Estimated by a model fitted to DFT

{"compound": "zincblende AlAs", "system": "interstitial Ga (Ga_i) diffusion, 1+ charge state", "method": "ML-estimated HSE", "migration barrier [eV]": 1.22}
{"compound": "orthorhombic Si2N2O", "system": "interstitial F (F_i) diffusion, 1+ charge state", "method": "ML-estimated r²SCAN", "migration barrier [eV]": 1.38}
{"compound": "monoclinic ZrO2", "system": "interstitial Al (Al_i) diffusion, 1+ charge state", "method": "estimated HSE", "migration barrier [eV]": 2.32}
{"compound": "θ-Al2O3", "system": "interstitial Ru (Ru_i) diffusion, neutral charge state", "method": "ML-r²SCAN", "migration barrier [eV]": 0.65}
{"compound": "4H-SiC", "system": "vacancy-assisted diffusion of substitutional La on Si sites, neutral charge state", "method": "ML-estimated HSE", "migration barrier [eV]": 5.71}
{"compound": "TiN", "space_group": "Fm-3m", "system": "K migration by the vacancy mechanism, rock-salt, on N's site, paired with a vacancy of N", "method": "surrogate r²SCAN", "migration barrier [eV]": 3.72}
{"compound": "anatase TiO2", "system": "vacancy-assisted diffusion of substitutional P on O sites, 1+ charge state", "method": "ML-estimated r²SCAN", "migration barrier [eV]": 2.11}
{"compound": "rutile GeO2", "system": "interstitial N (N_i) diffusion, 2+ charge state", "method": "ML-predicted HSE", "migration barrier [eV]": 1.7}